Compound, Theory, Remark, Young's modulus of elasticity [GPa]
"a-Ni-B-Ta (25 at.% B and 13 at.% Ta, balance Ni)", ML-r²SCAN, a learned potential made the glass; the modulus is about 15% above a fully relaxed glass's, 166
amorphous Si75Ta23Li2 oxide, ML-r2SCAN+rVV10, a learned potential made the glass, 67
"amorphous titanium aluminum hafnium strontium oxide (Al/(Ti+Al+Hf+Sr) = 0.27, Hf/(Ti+Al+Hf+Sr) = 0.21, Sr/(Ti+Al+Hf+Sr) = 0.14)", ML-r2SCAN+rVV10, a learned potential made the glass, 116
amorphous Ga88Sn12 oxide, ML-r2SCAN+rVV10, a learned potential made the glass, 124
amorphous Si64B21Al15 oxynitride with 64% N, ML-r2SCAN+rVV10, a learned potential made the glass, 176
amorphous tantalum zinc oxide (Zn/(Ta+Zn) = 0.3), ML-r2SCAN+rVV10, a learned potential made the glass, 93
amorphous hafnium barium oxide (Ba/(Hf+Ba) = 0.49), ML-r2SCAN+rVV10, a learned potential made the glass, 67
"amorphous niobium silicon hafnium oxide (Si/(Nb+Si+Hf) = 0.19, Hf/(Nb+Si+Hf) = 0.07)", ML-r2SCAN+rVV10, a learned potential made the glass, 66
"amorphous hafnium silicon tantalum oxide (Si/(Hf+Si+Ta) = 0.28, Ta/(Hf+Si+Ta) = 0.25)", ML-r2SCAN+rVV10, a learned potential made the glass, 99
"a-Te-Ge-As-Se (28 at.% Ge, 15 at.% As and 10 at.% Se, balance Te)", ML-r2SCAN+rVV10, a learned potential made the glass, 22
"amorphous tin indium zinc gallium oxide (In/(Sn+In+Zn+Ga) = 0.25, Zn/(Sn+In+Zn+Ga) = 0.13, Ga/(Sn+In+Zn+Ga) = 0.11)", ML-r2SCAN+rVV10, a learned potential made the glass, 120
amorphous Mo71Bi29, ML-r²SCAN, a learned potential made the glass; the modulus is about 15% above a fully relaxed glass's, 79
"amorphous aluminum silicon hafnium oxide (Si/(Al+Si+Hf) = 0.25, Hf/(Al+Si+Hf) = 0.09)", ML-r2SCAN+rVV10, a learned potential made the glass, 128
"a-SiYMgON (20.6 at.% Si, 14.4 at.% Y, 1.8 at.% Mg, 60 at.% O and 3.2 at.% N)", ML-r2SCAN+rVV10, a learned potential made the glass, 95
"amorphous aluminum tantalum strontium oxide (Ta/(Al+Ta+Sr) = 0.32, Sr/(Al+Ta+Sr) = 0.18)", ML-r2SCAN+rVV10, a learned potential made the glass, 97
"amorphous gallium tin strontium silicon oxide (Sn/(Ga+Sn+Sr+Si) = 0.36, Sr/(Ga+Sn+Sr+Si) = 0.17, Si/(Ga+Sn+Sr+Si) = 0.09)", ML-r2SCAN+rVV10, a learned potential made the glass, 97
amorphous B54Al25Ba21 oxide, ML-r2SCAN+rVV10, a learned potential made the glass, 48
"a-SiCaON (34.5 at.% Si, 3 at.% Ca, 43.8 at.% O and 18.8 at.% N)", ML-r2SCAN+rVV10, a learned potential made the glass, 111
amorphous zinc yttrium gallium oxide (Zn₀.₈Y₀.₁₄Ga₀.₀₆O₁.₁), ML-r2SCAN+rVV10, a learned potential made the glass, 92
amorphous hafnium tantalum oxide (Hf₀.₈₄Ta₀.₁₆O₂.₀₈), ML-r2SCAN+rVV10, a learned potential made the glass, 144
"amorphous yttrium titanium zirconium oxide (Ti/(Y+Ti+Zr) = 0.26, Zr/(Y+Ti+Zr) = 0.12)", ML-r2SCAN+rVV10, a learned potential made the glass, 121
amorphous germanium silicon oxide (Ge₀.₇₅Si₀.₂₅O₂), ML-r2SCAN+rVV10, a learned potential made the glass, 48
amorphous Fe67La17Ni8Ge8, ML-r²SCAN, a learned potential made the glass; the modulus is about 15% above a fully relaxed glass's, 79
amorphous hydrogen (3.639 g/cm3), ML-r2SCAN+rVV10, a learned potential made the glass, 411
"amorphous aluminum tantalum yttrium oxide (Ta/(Al+Ta+Y) = 0.21, Y/(Al+Ta+Y) = 0.15)", ML-r2SCAN+rVV10, a learned potential made the glass, 132
amorphous Si51Ba49 oxynitride with 51% N, ML-r2SCAN+rVV10, a learned potential made the glass, 67
"a-SiTaON (32.1 at.% Si, 2.4 at.% Ta, 55.6 at.% O and 9.8 at.% N)", ML-r2SCAN+rVV10, a learned potential made the glass, 88
amorphous silicon aluminum oxide (Al/(Si+Al) = 0.5), ML-r2SCAN+rVV10, a learned potential made the glass, 92
"a-AlHfSiON (18.6 at.% Al, 12.3 at.% Hf, 8.7 at.% Si, 41 at.% O and 19.3 at.% N)", ML-r2SCAN+rVV10, a learned potential made the glass, 159
"amorphous tantalum lutetium lanthanum oxide (Lu/(Ta+Lu+La) = 0.3, La/(Ta+Lu+La) = 0.11)", ML-r2SCAN+rVV10, a learned potential made the glass, 97
"amorphous tantalum silicon titanium oxide (Si/(Ta+Si+Ti) = 0.23, Ti/(Ta+Si+Ti) = 0.19)", ML-r2SCAN+rVV10, a learned potential made the glass, 86
"a-Fe-Co-B-Si (26 at.% Co, 20 at.% B and 16 at.% Si, balance Fe)", ML-r²SCAN, a learned potential made the glass; the modulus is about 15% above a fully relaxed glass's, 188